Surrogate-model predictions

* monoclinic HfO2 (P2_1/c, No. 14), Li-O pair (Li_i–O_i): surrogate HSE06 binding energy (positive if they attract) (Li_i(+1) + O_i(0) → Li_i–O_i(+1)) 0.25 eV
* 4H-SiC, B-N pair (B_C–N_i): estimated HSE06 (remark: shallow levels aren't counted) transition level below conduction band (+1/0) 1.82 eV